orthorhombic CrZn₅ in Cmmm, no. 65 | ML-PBEsol + SOC | electron-phonon resistivity at 300 K: 20.6 μΩ-cm
cubic BaSe in Fm-3m, no. 225, iron-on-selenium substitution | ML-HSE06 (remark: further charges may be stable) | acceptor level (0/-1) above E_v: 2.33 eV
Cs2BrCl5 in P21/m, (010) surface | ML-r2SCAN | IP: 6.52 eV
monoclinic CsF₃Hg₂ in C2/m, no. 12 | ML-HSE06 | estimated band gap: 3.16 eV
2L-TaOBr₂ | ML-r2SCAN+rVV10 (remark: this method failed a lab check) | separation work: 0.234 J/m^2
orthorhombic HfSi in Pnma, no. 62 | ML-r2SCAN, quasi-harmonic to first order | average linear CTE at 300 K (r2SCAN): 7.3 10⁻⁶/K
amorphous Ta29N46C25 at 2.666 g/cm³ | ML-r2SCAN+rVV10 (remark: a learned potential made the glass) | Young's modulus: 239 GPa
rhombohedral MgOTa (10-11) in R-3m, no. 166 | ML-r2SCAN | γ_surf: 1.53 J/m^2
InP/In0.3125Ga0.6875Sb on InP(110) | ML-HSE06 + SOC (remark: this method failed a lab check) | conduction band offset E_c(In₀.₃₁₂₅Ga₀.₆₈₇₅Sb) − E_c(InP): 0.24 eV
amorphous Nb₆₇H₃₃ (density 2.296 g/cm³) | ML-r2SCAN+rVV10 (remark: a learned potential made the glass) | Young's modulus: 150 GPa
orthorhombic AlO₄RhZn (010) in Imma, no. 74, from the bulk band edges | ML-r2SCAN | IP: 5.41 eV
junction between GaSb and Al₀.₆₂₅Ga₀.₃₇₅As₀.₇₅Sb₀.₂₅, (001) orientation, at the in-plane lattice constant of InP | ML-HSE06 + SOC (remark: this method failed a lab check) | valence band offset E_v(GaSb) − E_v(Al₀.₆₂₅Ga₀.₃₇₅As₀.₇₅Sb₀.₂₅): 0.87 eV
junction between ZnₓCd₁₋ₓS (x = 0.5) and HgₓZn₁₋ₓS (x = 0.125), (110) orientation, at the in-plane lattice constant of Ge₀.₉₆₈₇₅Sn₀.₀₃₁₂₅ | ML-HSE06 + SOC (remark: this method failed a lab check) | conduction band offset E_c(Hg₀.₁₂₅Zn₀.₈₇₅S) − E_c(Zn₀.₅Cd₀.₅S): 0.03 eV
BaLaFeO4 in P4/nmm | ML-r2SCAN+U and HSE06 | ion-clamped dielectric constant: 4.58
Ti₂Pd₃ on top of c-BN(110) | ML-r2SCAN | interfacial energy γ: 2.90 J/m^2
tetragonal AsCaNi₂Si in I4mm, no. 107 | ML-r2SCAN | ω_p: 4.61 eV
tetragonal BeN₅Sc₂Ti₂ (110) in I4/mmm, no. 139 | ML-PBEsol | work function Φ: 3.04 eV
orthorhombic GaNa₃P₂ in Ibam, no. 72, missing phosphorus atom | ML-DD-RSH-CAM (remark: further charges may be stable) | donor level (+1/0) above E_v: 1.52 eV
amorphous 56.5In₂O₃–17.4Ga₂O₃–15.7SrO–10.4GeO₂ (mol%) | ML-r2SCAN (remark: a learned potential made the glass) | ε_s: 14.5
Pb in Au at 600 K | ML-r2SCAN | Gibbs energy of GB segregation: -0.47 eV
trigonal Co₂Ga₆La₉Li in P-31m, no. 162 | ML-r2SCAN | ΔE_f: -0.39 eV/atom
cubic BeW₃ (310) in Pm-3n, no. 223 | ML-r2SCAN | work function Φ: 4.46 eV
amorphous Ge₁₄Sn₆₈Te₁₈ | ML-r2SCAN+rVV10 (remark: a learned potential made the glass) | Young's modulus: 41.9 GPa
monoclinic CaGe₂LaPt in C2/m, no. 12, Ca_La–La_Ca double antisite, charge: 0 | ML-r2SCAN | antisite pair formation energy (nearby sites): 0.29 eV